Estimates, from a fitted model

Columns: ML-estimated Debye temperature [K]; ML-estimated melting temperature [kelvins]; ML-estimated formation enthalpy per atom [eV/atom]; ML-estimated hardness [HV]
Cr2 Mg1 Se4 270 1500 -0.9 344
Al2 Rh1 Y1 350 1700 -0.9 649
P6/mmm Sc0.9Y0.1Ni5 430 1700 -0.33 538
WV2Si2C 480 2100 -0.44 980
lithium aluminum disulfide 420 1500 -1.5 284
Ca6 Pd2 Ru6 Si3 Ti3 300 1400 -0.57 591
Bi1 La1 O1 S1 Te1 (P4/nmm) 200 1400 -1.8 183
B2 La1 Li2 Si1 510 1500 -0.46 828
Cu2 P2 Sr1 340 1400 -0.66 342
O8 S1 Te3 (P1̄) 260 860 -1.2 384
Li0.88Nb3O0.46N3.54 480 2200 -1.3 1669
DyNiP 350 1900 -1.3 641
Au1 Pb1 120 720 -0.11 105
Mg₀.₉₃Pb₀.₀₇ 320 810 -0.04 132
Cu5 Ge3 Sm1 330 1300 -0.33 480
As2 Cr3 360 1400 -0.28 582
Ti₀.₂₄Nb₀.₇₆N 540 2800 -1.3 1927
Pd₀.₄₆Ga₀.₅₄ 300 1100 -0.65 599
Ge1 O3 Tl4 140 840 -0.9 155
KLi(NH2)2 400 580 -0.41 204
Nb6 Ta7 250 2900 -0.05 99
FeBi2 160 830 0.13 181
Ir7 Si6 Ta4 300 2200 -0.73 1179
rubidium copper trifluoride 300 1100 -2.4 235
N3 Nd2 350 1700 -1.3 916
Ti2.3Ni2Sn0.7 370 1500 -0.47 1080
EuSAs 250 1600 -1.6 274
Cr₀.₆Fe₀.₄ 520 1700 0.03 793
Pb2 Rb2 S5 Zr1 200 1300 -1.3 150
CoSnGe4 310 810 -0.08 413
B2 La3 O3 P2 340 1800 -2.5 771
Pt1 Tl1 Y1 190 1700 -0.8 328